Estimated by a model fitted to DFT

{"compound": "film of cubic LaRh₂(100) on rhombohedral RbLaO₂(10-14)", "method": "estimated r2SCAN+rVV10", "remark": "this method failed a lab check: work of separation", "W_sep [J m-2]": 1.29}
{"compound": "film of tetragonal CoPt(001) on rhombohedral RbDyO₂(10-11)", "method": "estimated r2SCAN+rVV10", "remark": "this method failed a lab check: work of separation", "W_sep [J m-2]": 0.6}
{"compound": "film of hexagonal YSi₂(10-10) on tetragonal LaCuOS(102)", "method": "estimated r2SCAN+rVV10", "remark": "this method failed a lab check: work of separation", "W_sep [J m-2]": 1.4}
{"compound": "I41md NbAs(001) on P63/m Nb3Se4(11-20)", "method": "estimated r2SCAN+rVV10", "W_sep [J m-2]": 2.32}
{"compound": "Fd-3m TiW(100) [bcc (100)] on P-3m1 SrMg2N2(0001)", "method": "estimated r2SCAN+rVV10", "remark": "this method failed a lab check: work of separation", "W_sep [J m-2]": 2.24}
{"compound": "Im-3m Fe(100) on P-3m1 Pr2O2Se(01-11)", "method": "estimated r2SCAN+rVV10", "remark": "this method failed a lab check: work of separation", "W_sep [J m-2]": 1.67}
{"compound": "Fm-3m ZrN(100) on Cmcm TiSi2(001)", "method": "estimated r2SCAN+rVV10", "W_sep [J m-2]": 1.96}
{"compound": "film of body-centered cubic Mo(110) on rhombohedral NaInS₂(10-14)", "method": "estimated r2SCAN+rVV10", "remark": "this method failed a lab check: work of separation", "W_sep [J m-2]": 1.99}